crystal	theory	remark	result
Sr in hcp Co at 750 K	ML-r2SCAN meta-GGA	-	Gibbs energy of GB segregation -1.85 eV
amorphous GeAsTe (atomic ratio Ge:As:Te = 20:37:43)	ML-r2SCAN meta-GGA	a learned potential made the glass	DC dielectric constant 20.7